Formula  Symmetry  Method  m*_DOS,h [m_e]
Nb2NiPdSb2  No. 122  ML-r2SCAN  3.8
Cs2UCl8  No. 12  ML-r2SCAN+rVV10  8
Na(H3AsO4)(HSO4)  No. 20  ML-r2SCAN+rVV10  14
CaNiP2O7  No. 5  ML-r2SCAN+U  9
Sr4CoRe2O12  No. 166  ML-r2SCAN+U  7
K6VTlAs4  No. 62  ML-r2SCAN+rVV10  6
AgNiAuF6  No. 163  ML-r2SCAN+U  9
Th(SbO4)Cl  No. 59  ML-r2SCAN  4
CsKGa2I8  No. 148  ML-r2SCAN+rVV10  7
Ba6In2Ag6Te3S9  No. 150  ML-r2SCAN+rVV10  1.4
ordered In1.5Ga0.5S3  No. 4  ML-r2SCAN  4
GdAuS2  No. 166  ML-r2SCAN+rVV10  1.5
Rb2ZnSnO4  C2221  ML-r2SCAN  6
InBi8Sb7S24  P21  ML-r2SCAN+rVV10  3.2
Ca3Ga2As4  Pnnm  ML-r2SCAN  0.5
SrCoSi4O10  Ccce  ML-r2SCAN+U  12
Lu2Ta6Si4O19  No. 9  ML-r2SCAN  6
Ra3OTe2  No. 62  ML-r2SCAN+rVV10  2.6
Si4Bi3SbO14  No. 15  ML-r2SCAN  6
Cs7NaAg4Sb4  No. 63  ML-r2SCAN+rVV10  3.6
CeHfO2N  No. 33  ML-r2SCAN  24
GaGeF5  No. 71  ML-r2SCAN  3.8
Na2GaH2F8  No. 12  ML-r2SCAN  17
CuPuO2(BiO3)2  No. 2  ML-r2SCAN+rVV10  3.6
CuAl6O10  No. 8  ML-r2SCAN  10
CsKAg2Cl4  No. 23  ML-r2SCAN+rVV10  1.0
NdLiAl2O6  No. 6  ML-r2SCAN+U  5
Ba3MgIrO6  R-3c  ML-HSE06  3.8
chromium niobate  No. 12  ML-r2SCAN  7
Ni8H18N8O4S2  No. 14  ML-r2SCAN+rVV10  5
Cu2SrV2O8  No. 160  ML-r2SCAN  10
YAgHfS4  No. 74  ML-r2SCAN  0.9